Estimates from a network trained on simulations for materials that may not exist

[ML-r2SCAN+rVV10] Pm-3n Nb3Ge(100) on Pna21 MgSiN2(100), fit 2 (remark: this method failed a lab check): work of separation per unit area = 2.87 J/m2
[ML-r2SCAN+rVV10] cubic TmAu(110) on cubic RuAl(110) (remark: this method failed a lab check): work of separation per unit area = 3.44 J/m2
[ML-r2SCAN+rVV10] tetragonal Ta5Si3(211) on orthorhombic Cr3C2(001) (remark: this method failed a lab check): work of separation per unit area = 4.82 J/m2
[ML-r2SCAN+rVV10] tetragonal SnO2(100) on hexagonal CdSe(11-20) (remark: this method failed a lab check): work of separation per unit area = 0.62 J/m2